ML-r2SCAN with HSE06 band edges predicts that the ZrH/6H-SiC(0001) metal-semiconductor junction (remark: this method failed a lab check) has a Schottky barrier to the valence band of 2.15 eV.
ML-DFT-r2SCAN predicts that La$_2$TiPt$_3$Ga$_4$ [P$\bar{4}$m2] has a L* of 79.1.
ML-DFT-r2SCAN gives Sr3CaAu6Pd4 [R-3m] a highest plasma frequency ω$_p$ in any direction of 3.88 eV.
ML-r2SCAN shifted to the HSE06 gap gives CaHg2GeF8 [P2/m] an Abbe number V$_d$ of 22.1.